# Approximate values from a learned model for materials that may not exist (not first-principles results)

Within ML-r2SCAN+rVV10, the interchange of one Bi atom and one S atom in La2SBi in #62 (charge: 0) is found to have a formation energy of a close antisite pair of 1.26 eV.